Machine-learning estimates, not calculations

compound; space group; system; functional; remark; result
alpha-quartz O2Si; -; C–Ca complex (CO–CaSi); estimated HSE06; shallow levels aren't counted; E(2+/+) - E_VBM 2.71 eV
Si; -; Bi–Cu complex (Bi_{Si}–Cu_{i}); ML-predicted HSE06; -; binding energy for neutral defects (isolated defects minus complex) 0.31 eV
Cu; -; diffusion of the Na_{Cu}-V_{Cu} complex; ML-estimated r²SCAN; -; migration barrier 1.03 eV
bixbyite In2O3; #206; Ca–Ti complex (CaIn–TiIn); estimated HSE06; -; binding energy for (Ca_{In}–Ti_{In})^0 from Ca_{In}^- + Ti_{In}^+ (isolated defects minus complex) 0.57 eV
theta-Al2O3; -; Cl–K complex (Cl_{i}–K_{i}); ML-HSE06; -; binding energy for (Cl_{i}–K_{i})^+ from Cl_{i}^0 + K_{i}^+ (isolated defects minus complex) 0.33 eV
zinc blende GeSi; -; P–Ru complex (PSi–RuSi), ordered alloy; surrogate HSE06; shallow levels aren't counted; E(2+/+) - E_VBM 0.21 eV
InP; -; B–Ge complex (BIn–GeIn); estimated HSE06; -; binding energy for (B_{In}–Ge_{In})^+ from B_{In}^0 + Ge_{In}^+ (isolated defects minus complex) -0.08 eV
GaN; -; vacancy–Be complex (V_{Ga}–Be_{i}); ML-estimated HSE06; shallow levels aren't counted; E(0/-) - E_VBM 1.52 eV
diamond-cubic C; -; diffusion of the Cd_{C}-V_{C} complex, charge state +1; ML-estimated HSE06; -; migration barrier 9.19 eV
AlN; -; Na–Ti complex (NaAl–TiAl); surrogate HSE06; -; binding energy for (Na_{Al}–Ti_{Al})^0 from Na_{Al}^- + Ti_{Al}^+ (isolated defects minus complex) 0.92 eV
monoclinic Ga2O3; -; Y–O complex (Y_{Ga}–O_{i}); estimated HSE06; shallow levels aren't counted; E_CBM - E(0/2-) 1.2 eV
monoclinic HfO2; P21/c; La on Hf's site next to interstitial O; ML-estimated HSE06; -; binding energy for (La_{Hf}–O_{i})^3- from La_{Hf}^- + O_{i}^2- (isolated defects minus complex) 0.17 eV
Sc2O3; Ia-3; Fe migration by the interstitial mechanism, bixbyite, charge 0; surrogate HSE06; -; migration barrier 1.1 eV
bixbyite O3Y2; -; Ti–Cl complex (Ti_{Y}–Cl_{i}); ML-HSE06; shallow levels aren't counted; E(0/-) - E_VBM 4.08 eV
GaInO4Zn; #10; F–P complex (FO–PO), ordered alloy; ML-estimated HSE06; shallow levels aren't counted; E(2+/+) - E_VBM 1.64 eV
α-OSn; #129; Y–Mn complex (Y_{Sn}–Mn_{i}); surrogate HSE06; -; binding energy for Fermi level in the middle of the gap (isolated defects minus complex) -0.18 eV
zircon-type O4SiZr; -; interstitial Sb (Sb_{i}) diffusion, charge state +3; ML-predicted r²SCAN; -; migration barrier 1.5 eV
zinc-blende ZnS; F-43m; Hf on Zn's site next to interstitial Co; estimated HSE06; -; binding energy for neutral defects (isolated defects minus complex) 0.67 eV
tungstenite (S2W); #194; Cd–Hf complex (CdW–HfW); ML-predicted HSE06; shallow levels aren't counted; E(2-/3-) - E_VBM 1.24 eV
GaSb; -; Cu–Cu complex (Cu_{Ga}–Cu_{i}); estimated HSE06; -; binding energy for neutral defects (isolated defects minus complex) 1.22 eV
LaAlO3; R-3c; N migration by the interstitial mechanism, rhombohedral, charge +3; ML-predicted r²SCAN; -; migration barrier 1.04 eV
zinc-blende GaP; F-43m; B on Ga's site next to a vacancy of Ga; ML-estimated HSE06; shallow levels aren't counted; E(0/-) - E_VBM 0.51 eV
MgO; -; F–N complex (F_{i}–N_{i}); ML-estimated HSE06; -; binding energy for (F_{i}–N_{i})^0 from F_{i}^- + N_{i}^+ (isolated defects minus complex) 1.5 eV
SeZn; -; As–Cu complex (AsSe–CuZn); surrogate HSE06; shallow levels aren't counted; E(-/2-) - E_VBM 1.34 eV